Surrogate-model predictions

| Formula | Symmetry | System | Method | Result |
|---|---|---|---|---|
| 3C-SiC | - | defect pair of P incorporated on the Si sublattice and Cu at an interstitial site (P(Si)–Cu(i)) | estimated HSE06 | binding energy (positive = bound) for P(Si)⁺ + Cu(i)⁻ ⇌ (P(Si)-Cu(i))⁰ 0.73 eV |
| ordered Hf0.5Zr0.5O2 | Pc | defect pair of Cu incorporated on the Hf sublattice and In incorporated on the Hf sublattice (Cu(Hf)–In(Hf)), ordered alloy | ML-HSE06 | binding energy (positive = bound) for Cu(Hf)³⁻ + In(Hf)⁻ ⇌ (Cu(Hf)-In(Hf))⁴⁻ -0.22 eV |
| alpha-quartz SiO2 | P3_221 | defect pair of As incorporated on the Si sublattice and Hf incorporated on the Si sublattice (As(Si)–Hf(Si)) | ML-HSE06 | binding energy (positive = bound) for As(Si)⁺ + Hf(Si)⁰ ⇌ (As(Si)-Hf(Si))⁺ 0.26 eV |
| alpha-SnO | P4/nmm | defect pair of Al incorporated on the Sn sublattice and Hf incorporated on the Sn sublattice (Al(Sn)–Hf(Sn)) | ML-predicted HSE06 | binding energy (positive = bound) for Al(Sn)⁰ + Hf(Sn)⁰ ⇌ (Al(Sn)-Hf(Sn))⁰ 0.04 eV |
| zinc-blende GaAs | - | defect pair of Sn incorporated on the Ga sublattice and Y incorporated on the Ga sublattice (Sn(Ga)–Y(Ga)) | surrogate HSE06 | binding energy (positive = bound) for Sn(Ga)⁺ + Y(Ga)⁰ ⇌ (Sn(Ga)-Y(Ga))⁺ -0.01 eV |
| cubic CaF2 | - | defect pair of Mg incorporated on the Ca sublattice and Li at an interstitial site (Mg(Ca)–Li(i)) | ML-HSE06 | binding energy (positive = bound) for Mg(Ca)⁺ + Li(i)⁺ ⇌ (Mg(Ca)-Li(i))²⁺ -0.01 eV |
| rutile GeO2 | - | defect pair of In incorporated on the Ge sublattice and Zn incorporated on the Ge sublattice (In(Ge)–Zn(Ge)) | ML-estimated HSE06 | binding energy (positive = bound) for Fermi level in the middle of the gap -0.79 eV |
| C | Fd-3m | defect pair of substitutional Ge and Be at an interstitial site (Ge(C)–Be(i)) | ML-HSE06 | binding energy (positive = bound) for Fermi level at the valence band maximum -0.12 eV |
| diamond-cubic Ge | Fd-3m | Al on Ge's site next to interstitial Be | ML-estimated HSE06 | binding energy (positive = bound) for neutral defects 0.89 eV |
| α-Al2O3 | - | defect pair of Sn incorporated on the Al sublattice and Cu at an interstitial site (Sn(Al)–Cu(i)) | ML-HSE06 | binding energy (positive = bound) for neutral defects 3.14 eV |
| Si2N2O | Cmc2_1 | defect pair of Na incorporated on the Si sublattice and Fe at an interstitial site (Na(Si)–Fe(i)) | ML-HSE06 | binding energy (positive = bound) for Fermi level at the conduction band minimum 0.15 eV |
| tungstenite (WS2) | P6_3/mmc | defect pair of Mg incorporated on the W sublattice and O incorporated on the S sublattice (Mg(W)–O(S)) | estimated HSE06 | binding energy (positive = bound) for Mg(W)⁻ + O(S)⁰ ⇌ (Mg(W)-O(S))⁻ 0.79 eV |
| InGaZnO4 | P2/m | defect pair of Al incorporated on the Ga sublattice and Fe at an interstitial site (Al(Ga)–Fe(i)), ordered alloy | ML-HSE06 | binding energy (positive = bound) for Fermi level at the valence band maximum 0.04 eV |
| 2H-WSe2 | - | defect pair of Mo incorporated on the W sublattice and Ta incorporated on the W sublattice (Mo(W)–Ta(W)) | ML-HSE06 | binding energy (positive = bound) for Mo(W)⁰ + Ta(W)⁻ ⇌ (Mo(W)-Ta(W))⁻ -0.16 eV |
| cubic Y2O3 | - | defect pair of F incorporated on the O sublattice and Ni at an interstitial site (F(O)–Ni(i)) | ML-estimated HSE06 | binding energy (positive = bound) for F(O)⁻ + Ni(i)⁻ ⇌ (F(O)-Ni(i))²⁻ 0.53 eV |
| Cu2O | Pn-3m | C on Cu's site next to interstitial Ni | ML-HSE06 | binding energy (positive = bound) for C(Cu)⁺ + Ni(i)⁰ ⇌ (C(Cu)-Ni(i))⁺ 1.14 eV |
| beta-Ga2O3 | C2/m | defect pair of Ta incorporated on the Ga sublattice and Cu at an interstitial site (Ta(Ga)–Cu(i)) | surrogate HSE06 | binding energy (positive = bound) for Ta(Ga)⁺ + Cu(i)⁺ ⇌ (Ta(Ga)-Cu(i))²⁺ -0.12 eV |
| zinc-blende ZnSe | F-43m | La on Zn's site next to Zr on Zn's site | ML-estimated HSE06 | binding energy (positive = bound) for Fermi level at the valence band maximum -0.54 eV |
| monoclinic ZrO2 | P21/c | Sb on Zr's site next to interstitial H | ML-HSE06 | binding energy (positive = bound) for Sb(Zr)⁻ + H(i)⁺ ⇌ (Sb(Zr)-H(i))⁰ 0.51 eV |
| wurtzite GaN | - | defect pair of O incorporated on the N sublattice and Na at an interstitial site (O(N)–Na(i)) | ML-predicted HSE06 | binding energy (positive = bound) for O(N)⁺ + Na(i)⁺ ⇌ (O(N)-Na(i))²⁺ -0.53 eV |
| zircon-type ZrSiO4 | - | defect pair of Hf incorporated on the Zr sublattice and Ta incorporated on the Si sublattice (Hf(Zr)–Ta(Si)) | ML-predicted HSE06 | binding energy (positive = bound) for Hf(Zr)⁰ + Ta(Si)⁻ ⇌ (Hf(Zr)-Ta(Si))⁻ 0.47 eV |
| β-Si3N4 | - | defect pair of C incorporated on the N sublattice and Fe at an interstitial site (C(N)–Fe(i)) | estimated HSE06 | binding energy (positive = bound) for C(N)⁰ + Fe(i)⁺ ⇌ (C(N)-Fe(i))⁺ 1.37 eV |
| ceria (CeO2) | Fm-3m | defect pair of C incorporated on the Ce sublattice and La incorporated on the Ce sublattice (C(Ce)–La(Ce)) | surrogate HSE06 | binding energy (positive = bound) for neutral defects 1.15 eV |
| cubic GaP | - | defect pair of Nb incorporated on the Ga sublattice and Te incorporated on the P sublattice (Nb(Ga)–Te(P)) | ML-HSE06 | binding energy (positive = bound) for Nb(Ga)⁻ + Te(P)⁺ ⇌ (Nb(Ga)-Te(P))⁰ 0.81 eV |
| monoclinic HfO2 | P21/c | interstitial Hf next to interstitial Li | estimated HSE06 | binding energy (positive = bound) for Fermi level in the middle of the gap -0.54 eV |
| wurtzite ZnO | - | defect pair of Cu incorporated on the Zn sublattice and I incorporated on the O sublattice (Cu(Zn)–I(O)) | ML-predicted HSE06 | binding energy (positive = bound) for Cu(Zn)⁺ + I(O)⁺ ⇌ (Cu(Zn)-I(O))²⁺ 0.56 eV |
| rutile SnO2 | P42/mnm | F on O's site next to W on Sn's site | ML-predicted HSE06 | binding energy (positive = bound) for F(O)⁺ + W(Sn)⁰ ⇌ (F(O)-W(Sn))⁺ 0.16 eV |
| molybdenite (MoS2) | P6_3/mmc | defect pair of C incorporated on the S sublattice and Zn incorporated on the Mo sublattice (C(S)–Zn(Mo)) | ML-predicted HSE06 | binding energy (positive = bound) for C(S)⁻ + Zn(Mo)²⁻ ⇌ (C(S)-Zn(Mo))³⁻ -0.21 eV |
| wurtzite AlN | P6_3mc | defect pair of As incorporated on the N sublattice and Ca incorporated on the Al sublattice (As(N)–Ca(Al)) | estimated HSE06 | binding energy (positive = bound) for As(N)³⁺ + Ca(Al)⁺ + h⁺ ⇌ (As(N)-Ca(Al))⁵⁺ 2.59 eV |
| hexagonal La2O3 | P-3m1 | interstitial C next to interstitial K | ML-HSE06 | binding energy (positive = bound) for neutral defects 1.98 eV |
| diamond cubic Si | Fd-3m | defect pair of substitutional Sc and N at an interstitial site (Sc(Si)–N(i)) | surrogate HSE06 | binding energy (positive = bound) for Sc(Si)⁻ + N(i)⁺ ⇌ (Sc(Si)-N(i))⁰ 1.41 eV |
| cubic Sc2O3 | - | defect pair of Sr incorporated on the Sc sublattice and F at an interstitial site (Sr(Sc)–F(i)) | estimated HSE06 | binding energy (positive = bound) for Sr(Sc)⁻ + F(i)⁰ ⇌ (Sr(Sc)-F(i))⁻ 0.65 eV |